compound & symmetry & functional & result \\
\hline
P1 Rb1 S4 Sr1 & P2$_{1}$/m & ML-DFT-HSE06 & high-frequency relative permittivity 3.73 \\
Ag1 O5 Sb1 Si1 & Pnna & ML-r2SCAN and HSE06 & high-frequency relative permittivity 3.22 \\
In1 Mg2 S4 Tl1 & P$\bar{1}$ & ML-DFT-r2SCAN & high-frequency relative permittivity 5.73 \\
CrIn2Cl6F3 & P21 & ML-r2SCAN+U and HSE06 & high-frequency relative permittivity 2.93 \\
Ga5As4P & P21 & ML-r2SCAN and r2SCAN+rVV10 & high-frequency relative permittivity 10.8 \\
O31 Sb3 Sc1 V10 & Cc & ML-r2SCANh & high-frequency relative permittivity 3.88 \\
Ba1 Nb2 Ni2 O8 & P$\bar{3}$ & ML-DFT-HSE06 & high-frequency relative permittivity 3.26 \\
KLiLaTaO5 & Pc & ML-DFT-r2SCAN & electronic part of the relative permittivity at the r²SCAN level 3.72 \\
Co2 O13 V4 & C2/m & ML-r2SCAN+U & high-frequency relative permittivity 6.32 \\
InAl3Sb4 & P-43m & ML-DFT-HSE06 & high-frequency relative permittivity 10.7 \\
lithium strontium vanadate (LiSrVO$_{4}$) & I$\bar{4}$ & ML-DFT-r2SCAN & electronic part of the relative permittivity at the r²SCAN level 3.17 \\
C$_{3}$H$_{7}$ClFN & P2$_{1}$/c & ML-DFT-HSE06 & high-frequency relative permittivity 2.42 \\
xenotime-type gadolinium arsenate & - & ML-DFT-HSE06 & high-frequency relative permittivity 3.26 \\
Al1 H4 K1 O14 P4 & P$\bar{1}$ & ML-r2SCAN and r2SCAN+rVV10 & high-frequency relative permittivity 2.40 \\
Be1 Hg7 Mg17 S32 Zn7 & I$\bar{4}$2m & ML-r2SCAN and r2SCAN+rVV10 & high-frequency relative permittivity 4.90 \\
Ca1 Se4 V1 & Pmn2$_{1}$ & ML-DFT-HSE06 & high-frequency relative permittivity 9.0 \\